Machine-learning estimates, not calculations

Calculations on the Ba_Al-W_Al pair in alpha-Al2O3 with ML-predicted HSE06 yield a binding energy in the neutral charge state of 4.4 eV. Calculations on the Br_N substitutional defect in the first coordination shell of C on the N sublattice in alpha-GaN with ML-predicted HSE06 yield a binding energy (positive if they attract) (Fermi level at the valence band's top) of -0.02 eV. With surrogate HSE06, we obtain for W occupying one Zr site and an extra K atom between lattice sites side by side in monoclinic ZrO2 in P21/c a Fermi-level-dependent binding energy at mid-gap of -0.11 eV. With surrogate r2SCAN, we obtain for the +4 state of Ge in interstitial configuration in In2O3 in Ia-3 (bixbyite) a migration energy of 1.49 eV. With ML-estimated r2SCAN, we obtain for diffusing P interstitials, q = +2 in 4H-SiC an energy barrier for diffusion (excluding formation) of 1.83 eV. With ML-estimated HSE06, we obtain for I on O's site next to Na on Si's site in alpha-quartz SiO2 in P3221 (remark: shallow levels aren't counted) a transition level for -1/-2 relative to the VBM of 4.37 eV. Calculations on Ge on a lattice site next to vanadium in an interstitial position in diamond cubic elemental silicon in Fd3̄m with surrogate HSE yield a complex binding energy for (Ge_Si-vanadiumᵢ)[+1] formed from Ge_Si[0] + vanadiumᵢ[+1] (positive = bound) of 0.06 eV. Calculations on interstitial Si diffusion in HfZrO4 in Pc (ordered ferroelectric, charge 0) with ML-r2SCAN yield a migration barrier of 1.28 eV. Calculations on a complex of a niobium atom occupying a hafnium site and a copper atom at an interstitial site in monoclinic HfO2 with estimated HSE06 (remark: shallow levels aren't counted) yield a transition level above valence band (+2/+1) of 3.43 eV. Calculations on Au on Ge's site next to interstitial Li in germanium with surrogate HSE06 yield a binding energy (positive if they attract) (between neutral defects) of 1.09 eV. Calculations on Ti substituting for Y beside a C_O substitution in bixbyite Y2O3 with estimated HSE06 (remark: shallow levels aren't counted) yield a transition level above valence band (+3/+2) of 2.96 eV. Calculations on a complex of boron on the silicon site and a missing silicon atom in β-Si3N4 in P63/m with surrogate HSE06 yield a complex binding energy for total charge -5 of -1.72 eV.